triclinic LiAl<sub>5</sub>O<sub>2</sub>N<sub>4</sub> (P-1); ML-r2SCAN meta-GGA; static dielectric constant ε<sub>0</sub> 8.2
monoclinic RhSrF<sub>5</sub> (C2/c); ML-r2SCAN+U and HSE06; static dielectric constant ε<sub>0</sub> 5.31
Pd2FeGeS4 (I-42m); ML-r2SCAN and PBEsol+U; static dielectric constant ε<sub>0</sub> 17.0
Cr4Sn5GeO18 (P1); ML-HSEsol; static dielectric constant ε<sub>0</sub> 12.4
orthorhombic Sr<sub>2</sub>Bi<sub>2</sub>O<sub>7</sub> (Imma); ML-r2SCAN meta-GGA; static dielectric constant ε<sub>0</sub> 17.9
SiTe2 (I-42d); ML-r2SCAN and r2SCAN+rVV10; static dielectric constant ε<sub>0</sub> 10.1
Cu3TeWO8 (P1); ML-r2SCANh; static dielectric constant ε<sub>0</sub> 15.1
rhombohedral Sr<sub>6</sub>CdSn(SbO<sub>3</sub>)<sub>6</sub> (R-3); ML-r2SCANh; static dielectric constant ε<sub>0</sub> 13.8